Machine-learning estimates, not calculations

Calculations on the PtCoO2(01-12)/platinum(111) interface with estimated r²SCAN+rVV10 yield a work of separation of 2.51 J m⁻².